Rough figures, taken from calculations and perturbed at random

approximate hybrid DFT (HSE06) run on GeO2 (P42/mnm), Zn migration by the interstitial mechanism, rutile, charge +2 finished: migration barrier (along [0 0 1]) = 0.46 eV